# Approximate values from a learned model for real and hypothetical materials

Q: What does ML-HSE06 give for C18H20MnN4O6S2 [P-1]?
A: The estimated bandgap energy is 2.82 eV.

Q: What does ML-r²SCAN give for a dilute Mn solute in Ag [Fm-3m]?
A: The enthalpy of dissolution of the solute from its elemental form is 0.21 eV.

Task: estimate the ML-r2SCAN with HSE06's shift result for amorphous Ge–Si–Te–Se (30 at.% Ge, 5 at.% Si, 28 at.% Te and 37 at.% Se) (remark: a learned potential made the glass; this method failed a lab check).
Answer: estimated Tauc optical gap 0.89 eV

Task: estimate the ML-r²SCAN result for Mg4Co2Ni3SnGe5 [P-3m1].
Answer: modulus of rigidity (G) 55 GPa

Q: What does ML-HSE06+SOC give for the In0.25Al0.1875Ga0.5625As–germanium heterointerface, pseudomorphic on InP(001) (remark: this method failed a lab check)?
A: The CBO (Ge relative to In0.25Al0.1875Ga0.5625As) is -0.14 eV.

Task: estimate the ML-r2SCAN+rVV10 with HSE06 band edges result for the cuprous oxide (111)–titanium aluminide (101) interface.
Answer: φBn 0.82 eV

Task: estimate the ML-r2SCAN, quasi-harmonic to first order result for Hf2 O6 Ti1 [Pbcn].
Answer: r2SCAN-calculated average linear thermal expansivity at T = 300 K 6.5 ppm/K

Q: What does ML-r2SCAN+rVV10 give for Be2 Po1 Te1 [P-4m2]?
A: The hole effective mass is 0.36 m_0.

Q: What does ML-r²SCAN give for CoAs2 [Pnnm]?
A: The unscreened plasma frequency is 3.45 eV.

Task: estimate the ML-r²SCAN result for a neutral Ni vacancy in Pr12Ni6Tl [Im-3] (Ni-rich).
Answer: ΔEf 0.73 eV

Q: What does ML-HSE06+SOC give for the Zn0.375Cd0.625S0.0625Se0.9375–In0.4375Ga0.5625As0.8125P0.125Sb0.0625 heterointerface, pseudomorphic on AlP(001) (remark: this method failed a lab check)?
A: The CBO (In0.4375Ga0.5625As0.8125P0.125Sb0.0625 relative to Zn0.375Cd0.625S0.0625Se0.9375) is 0.17 eV.

Task: estimate the ML-r²SCAN result for Hf2 O6 Si1 [P2/c].
Answer: formation enthalpy -3.50 eV/atom

Task: estimate the ML-r2SCAN+rVV10 with HSE06 band edges result for the tetragonal barium hydride iodide (001)/orthorhombic germanium difluoride (100) heterojunction.
Answer: VBO (BaHI relative to GeF2) 1.30 eV

Q: What does ML-r²SCAN give for ZnH2C4O4 [C2/c]?
A: The CBM effective mass is 5.4 m_0.

Task: estimate the ML-r2SCAN+rVV10 with HSE06 band edges result for antisite copper on the cesium sublattice (Cu_Cs) in Cs1 Cu1 S1 [Cmcm] (under the most favorable growth conditions for the defect) (remark: further charges may be stable).
Answer: formation energy with the Fermi level at midgap 1.23 eV

Task: estimate the ML-r2SCAN+rVV10 with HSE06 band edges result for monolayer hafnium disulfide in contact with gold (110) (remark: this method failed a lab check).
Answer: φBn 0.29 eV